cubic cobalt monophosphide (P213)
functional: ML-r2SCAN meta-GGA
G: 105 GPa